Neural-network predictions for real and hypothetical materials (not simulated directly):

Tl2Se5 (Cc) by ML-r2SCAN and r2SCAN+rVV10 → optical birefringence 0.497
MgO₆Sr₂Te (C2) by ML-HSE → optical birefringence 0.011
DyO₆RuSr₂ (C222) by ML-HSE → optical birefringence 0.021
HfLiO₃Rb (P1̄) by ML-r2SCAN+U and HSE06 → optical birefringence 0.099
As₄Ga₂HgSi (P3₂21) by ML-r²SCAN → optical birefringence 0.047
ordered Ga₀.₅Sc₀.₅N (P4̄m2) by ML-r²SCAN → optical birefringence 0.050
Bi₄CdNb₂O₂₄Ti₆ (C2/m) by ML-HSE → optical birefringence 0.091
As₃S₂ (Cc) by ML-r2SCAN and r2SCAN+rVV10 → optical birefringence 0.477
Na3VCl6 (C2) by ML-r2SCAN+U+rVV10 and HSE06 → optical birefringence 0.024
FePSe₃ (R3̄) by ML-HSE → optical birefringence 0.829
RbH₂PO₄·H₂O (P2₁/c) by ML-HSE → optical birefringence 0.032
SnNi(BO3)2 (R-3) by ML-HSE06, on the structure from r2SCAN+U, of the electrons alone, at long wavelengths → optical birefringence 0.110